According to ML-r2SCAN, Cd5Se4S in I-4m2 has a bulk modulus of 53 GPa.

At the ML-PBEsol level, hexagonal HfWHg4 in P6/mmm shows a bulk modulus of 109 GPa.

According to ML-r2SCAN, orthorhombic MgBeSiO4 in Pnma has a bulk modulus of 152 GPa.

According to ML-r2SCAN, cubic Li7NiCu4Si4 in P-43m has a bulk modulus of 88 GPa.

According to ML-r2SCAN+rVV10, monoclinic Rb2InGaTe4 in P21/c has a bulk modulus of 17.0 GPa.

At the ML-r2SCAN level, tetragonal Ca5Sc4Ag4 in I4/m shows a bulk modulus of 39.9 GPa.

At the ML-r2SCAN+U level, orthorhombic BaNi(SeO3)2 in Pnma shows a bulk modulus of 56 GPa.

At the ML-r2SCAN+rVV10 level, K4SrDy2Br12 in C2/m shows a bulk modulus of 15.8 GPa.

According to ML-r2SCAN+rVV10, tetragonal Cs2Sn2O3 in P42/nnm has a bulk modulus of 25.4 GPa.

According to ML-r2SCAN, tetragonal Sc3ZrGa2 in P4/mmm has a bulk modulus of 81 GPa.

According to ML-r2SCAN+U, trigonal Tb3HoTl4S3O9 in P-3 has a bulk modulus of 75 GPa.

According to ML-PBEsol, tetragonal Pd9AlSb2 in P4/mmm has a bulk modulus of 181 GPa.